Formula, Symmetry, System, Method, Remark, Result
Sr5Si3 on InP(001), -, -, ML-r²SCAN with HSE06 band edges, this method failed a lab check, n-type Schottky barrier 0.22 eV
β-BaO₂H₂(001)/triclinic HfZrO₄(110) [baddeleyite (110)], -, -, ML-r²SCAN+rVV10 with HSE06 band edges, -, valence-band offset (BaO₂H₂ minus HfZrO₄) -0.80 eV
InP(110)/Sc₃CoC₄ interface, -, -, ML-r²SCAN, -, interface energy -0.20 J/m²
La-Co-Ga compound LaCoGa₃, "I4mm, tetragonal", -, ML-r²SCAN, -, estimated bandgap 0.00 eV
Hf10VSb5, I422, -, ML-r²SCAN, -, compression modulus 128 GPa
Ir₃W electrode on ZrO₂, -, -, ML-r²SCAN, a learned potential made the glass, unrelaxed work of separation 2.32 J/m²
non-crystalline Ta₀.₆Te₀.₄O₂.₀₉₉N₀.₁₃₄, -, -, ML-r²SCAN, a learned potential made the glass, estimated bandgap energy with band tails included 2.77 eV
Ca-Sc-Bi compound CaSc₅Bi₆, "P3m1, trigonal", -, ML-r²SCAN+rVV10, -, compression modulus 58 GPa
arsenic trisulfide, "P2₁/m, monoclinic", -, ML-HSE, -, estimated bandgap 1.45 eV
junction between Ga₀.₇₅In₀.₂₅As and In₀.₁₈₇₅Al₀.₃₇₅Ga₀.₄₃₇₅Sb on InP(001), -, -, ML-HSE06 with spin–orbit coupling, this method failed a lab check, valence-band offset (In₀.₂₅Ga₀.₇₅As minus In₀.₁₈₇₅Al₀.₃₇₅Ga₀.₄₃₇₅Sb) -0.66 eV
"Si(001)/Nb₃Ga interface, with Al segregation", -, -, ML-r²SCAN with HSE06 band edges, this method failed a lab check, n-type Schottky barrier 0.37 eV
amorphous La42B38Si20 oxide, -, -, ML-r²SCAN+rVV10, a learned potential made the glass, density 4.43 g/cm³
rubidium yttrium zirconium oxide (RbY₃Zr₂O₉), "P2₁/m, monoclinic", -, ML-r²SCAN, -, electron effective mass m* 1.21 m0
gallium vanadate, "P3₁21, trigonal", -, ML-r²SCAN, -, modulus of elasticity in shear 13.7 GPa
PbSiPo2, R-3m, -, ML-r²SCAN+rVV10, -, compression modulus 48.4 GPa
cesium tin telluride (Cs₂SnTe₄), "Pnma, orthorhombic", (100) face, ML-r²SCAN, -, specific surface energy 0.17 J/m²
rhombohedral Fe₂O₃(101̄1)/cation-ordered rock-salt Li₃NbO₄(100), -, -, ML-r²SCAN+rVV10 with HSE06 band edges, -, valence-band offset (Fe₂O₃ minus Li₃NbO₄) 1.04 eV
VCr8FeMo10, P-1, -, ML-r²SCAN, -, estimated bandgap 0.00 eV
cesium potassium thallium iodide (CsK₂TlI₄), "P2/m, monoclinic", -, ML-r²SCAN+rVV10, -, mh* 2.72 m0
hafnium zirconium silver germanide (HfZrAg₂Ge₄), "P4mm, tetragonal", (001) face, ML-r²SCAN, -, E_vac − EF 4.25 eV
Na₂In₄PF₁₇, "P6₃, hexagonal", -, ML-r²SCAN+rVV10, -, estimated bandgap 3.40 eV
Pb2CoTeO6, P-1, -, ML-r²SCAN+U, -, electron effective mass m* 0.60 m0
barium cadmium gallium oxide (BaCdGa₄O₈), "Imm2, orthorhombic", -, ML-r²SCANh, -, formation energy from the elements -2.17 eV atom⁻¹
3C-SiC(110)/NiSb₂ interface, -, -, ML-r²SCAN with HSE06 band edges, this method failed a lab check, n-type Schottky barrier 0.65 eV